Provenance: each value below was estimated by a machine-learned model emulating the named method, and none was calculated or measured. Some random noise has been added.

In ML-estimated HSE06, the attachment energy (one extra neutral interstitial joining a neutral cluster, positive if bound) associated with interstitial C held at a cluster of three Ga substituted next to a vacancy in Ge (Fd-3m) is 5.56 eV.
The ML-estimated HSE06 result for the neutral binding energy (referenced to the two isolated neutral defects, positive if pairing is favoured) of one vanadium atom in an interstitial position paired with interstitial vanadium at nearest-neighbour distance in Si is about 1.42 eV.
The entry for a vacancy whose nearest neighbours include one N and two As in germanium (remark: all defects neutral) records the ML-estimated HSE06 total cluster binding energy as about 4.6 eV.
For Li at an interstitial site attached to a monovacancy with two Te substituted in its first shell in silicon (remark: all defects neutral), the interstitial-to-cluster binding energy expected from ML-estimated HSE06 is 1.2 eV.
For a system consisting of Cu at a site normally held by Ge immediately neighbouring a single Al interstitial in SiGe, ordered as zinc blende (the real alloy is random), the ML-estimated HSE06 neutral complex binding energy is about 3.3 eV.
The neutral-interstitial binding energy for Ge containing a single O interstitial attached to a vacancy decorated with three Sn on adjacent substitutional sites, according to ML-estimated HSE06, is 1.21 eV.
Question: For the nearest-neighbour pair of one B atom in an interstitial position and the Ag_i defect in silicon (remark: all defects neutral), what is the binding energy in ML-estimated HSE06? Answer: 1.3 eV.
For a cluster of one As substituted next to a vacancy in germanium after capturing an extra Ni atom between lattice sites (remark: all defects neutral), the ML-estimated HSE06 interstitial-to-cluster binding energy is 3.3 eV.
ML-estimated HSE06 puts the cumulative binding energy for a single Sb3ZnV defect in silicon (remark: all defects neutral) at about 6.9 eV.
Result for substitutional Mg on the Si site paired with the O_Ge substitutional defect at nearest-neighbour distance in SiGe, ordered as zinc blende (the real alloy is random) (remark: all defects neutral), ML-estimated HSE06 level, binding energy: 2.7 eV.
For the neutral-pair binding energy (positive when the pair is more stable than its separate neutral parts) of the N_Ge substitutional defect next to one Nb atom in place of a host Ge atom in SiGe, ordered as zinc blende (the real alloy is random), ML-estimated HSE06 yields 1.18 eV.
For reference, the ML-estimated HSE06 neutral-pair binding energy for Hf at an interstitial site adjacent to P at a site normally held by Ge in germanium is about 0.62 eV.
Checked the ML-estimated HSE06 attachment energy (one extra neutral interstitial joining a neutral cluster, positive if bound) for O at an interstitial site added to a complex of one vacancy and one Sn on adjoining lattice sites in Si (Fd-3m) and got 2.1 eV.
System: an extra Fe atom between lattice sites bound to the Be4V cluster in silicon (remark: all defects neutral); functional: ML-estimated HSE06; stepwise interstitial binding energy: 2.2 eV.
Going by ML-estimated HSE06, the defect binding energy (pair and separate parts all uncharged, positive means bound) for an interstitial F atom paired with one Fe atom in an interstitial position at nearest-neighbour distance in SiGe (F-43m) should be about 0.4 eV.
What does ML-estimated HSE06 give for the neutral complex binding energy of B at a site normally held by Ge immediately neighbouring a single Be atom replacing Ge in germanium? -0.1 eV.
The entry for the nearest-neighbour configuration of the S-on-Ge substitution and one Ni atom in place of a host Si atom in SiGe, ordered as zinc blende (the real alloy is random) records the ML-estimated HSE06 complex binding energy (sum of the two neutral formation energies minus that of the neutral pair) as 1.9 eV.
